Surrogate-model predictions for known or invented materials:

[an ML model of a dielectric-dependent hybrid with spin–orbit coupling] β-In0.25Ga1.75O3/β-AlGaO3 on β-Al0.5In0.5GaO3(010) (remark: this method failed a lab check): band offset CBM(β-AlGaO3) − CBM(β-In0.25Ga1.75O3) = 1.17 eV
[an ML model of a dielectric-dependent hybrid with spin–orbit coupling] junction between SrZr0.5Ti0.5O3 and calcium stannate on LaGa0.25Sc0.75O3(001) (remark: this method failed a lab check): band offset CBM(CaSnO3) − CBM(SrZr0.5Ti0.5O3) = -0.43 eV
[an ML model of a dielectric-dependent hybrid with spin–orbit coupling] junction between Ba0.5Pb0.5ZrO3 and Sr0.5Pb0.5HfO3 on La0.5Bi0.5InO3(001) (remark: this method failed a lab check): band offset CBM(Sr0.5Pb0.5HfO3) − CBM(Ba0.5Pb0.5ZrO3) = 0.17 eV
[an ML model of a dielectric-dependent hybrid with spin–orbit coupling] SrZrO3/PbTiO3 on Ba0.5Pb0.5TiO3(001) (remark: this method failed a lab check): band offset CBM(PbTiO3) − CBM(SrZrO3) = -1.94 eV
[an ML model of a dielectric-dependent hybrid with spin–orbit coupling] junction between β-AlGaO3 and β-Ga2O3 on β-Al0.25Ga1.75O3(001) (remark: this method failed a lab check): band offset CBM(β-Ga2O3) − CBM(β-AlGaO3) = -0.93 eV
[an ML model of a dielectric-dependent hybrid with spin–orbit coupling] junction between sodium tantalate and Ba0.5Pb0.5Hf0.75Ti0.25O3 on KTaO3(001) (remark: this method failed a lab check): band offset CBM(Ba0.5Pb0.5Hf0.75Ti0.25O3) − CBM(NaTaO3) = 0.34 eV
[an ML model of a dielectric-dependent hybrid with spin–orbit coupling] PbZr0.75Ti0.25O3/LaScO3 on Ca0.5Pb0.5HfO3(001) (remark: this method failed a lab check): band offset CBM(LaScO3) − CBM(PbZr0.75Ti0.25O3) = 2.15 eV
[an ML model of a dielectric-dependent hybrid with spin–orbit coupling] junction between strontium stannate and K0.5Na0.5NbO3 on GdScO3(001) (remark: this method failed a lab check): band offset CBM(K0.5Na0.5NbO3) − CBM(SrSnO3) = -0.87 eV
[an ML model of a dielectric-dependent hybrid with spin–orbit coupling] junction between β-(In0.25Ga0.75)2O3 and β-(Al0.75Ga0.25)2O3 on β-Al0.25Ga1.75O3(−201) (remark: this method failed a lab check): band offset CBM(β-Al1.5Ga0.5O3) − CBM(β-In0.5Ga1.5O3) = 1.45 eV
[an ML model of a dielectric-dependent hybrid with spin–orbit coupling] junction between β-Al0.75In0.5Ga0.75O3 and β-Al1.25In0.5Ga0.25O3 on β-Al1.25In0.25Ga0.5O3(001) (remark: this method failed a lab check): band offset CBM(β-Al1.25In0.5Ga0.25O3) − CBM(β-Al0.75In0.5Ga0.75O3) = 0.42 eV
[an ML model of a dielectric-dependent hybrid with spin–orbit coupling] junction between PbZr0.5Sn0.5O3 and BaSn0.5Ge0.5O3 on SrSnO3(001) (remark: this method failed a lab check): band offset CBM(BaSn0.5Ge0.5O3) − CBM(PbZr0.5Sn0.5O3) = -2.40 eV
[an ML model of a dielectric-dependent hybrid with spin–orbit coupling] La0.5Bi0.5AlO3/Ca0.5Pb0.5ZrO3 on YLuO3(001) (remark: this method failed a lab check): band offset CBM(Ca0.5Pb0.5ZrO3) − CBM(La0.5Bi0.5AlO3) = 1.03 eV